Machine-learning estimates, not calculations

compound  symmetry  system  functional  remark  result
theta-Al₂O₃  C2/m  Liᵢ–V(O) pair  estimated hybrid DFT (HSE06)  shallow levels aren't counted  trap level E_t − E_v (+/0) 5.39 eV
bulk 2H-MoS₂  P6₃/mmc  I hopping between interstitial positions, singly negative  ML-estimated DFT (r2SCAN)  -  migration barrier 1.05 eV
alpha-quartz SiO₂  -  Fᵢ–Ag(Si) pair  ML-hybrid DFT (HSE06)  shallow levels aren't counted  trap level E_t − E_v (3-/4-) 5.04 eV
HfO₂  Pca2₁  Liᵢ–As(O) pair  ML-predicted hybrid DFT (HSE06)  shallow levels aren't counted  trap depth E_c − E_t (6+/4+) 4.58 eV
A-type La₂O₃  -  Nᵢ–Ge(La) pair  surrogate hybrid DFT (HSE06)  -  E_bind for Ge(La)⁺ + Nᵢ⁻ ⇌ (Ge(La)-Nᵢ)⁰ (isolated defects minus complex) 1.04 eV
AlAs  -  Te hopping between interstitial positions, doubly positive  ML-DFT (r2SCAN)  -  migration barrier 1.39 eV
InGaZnO₄  P2/m  Oᵢ–La(In) pair, an ordered alloy  ML-estimated hybrid DFT (HSE06)  shallow levels aren't counted  trap level E_t − E_v (+/0) 0.8 eV
rutile TiO₂  P4₂/mnm  F hopping between interstitial positions, singly positive  ML-estimated DFT (r2SCAN)  -  migration barrier 1.55 eV
sinoite (Si₂N₂O)  -  Sn(Si)–C(N) pair  ML-hybrid DFT (HSE06)  -  E_bind for Fermi energy at mid-gap (isolated defects minus complex) 0.28 eV
3C-SiC  F4̄3m  V(Si)-mediated W(Si) diffusion, doubly negative  surrogate DFT (r2SCAN)  -  migration barrier 4.01 eV
Si  -  Zn(Si)–Sc(Si) pair  surrogate hybrid DFT (HSE06)  -  E_bind for neutral pair from neutral constituents (isolated defects minus complex) 1.68 eV
MgO  -  Re hopping between interstitial positions, singly positive  estimated hybrid DFT (HSE06)  -  migration barrier 1.44 eV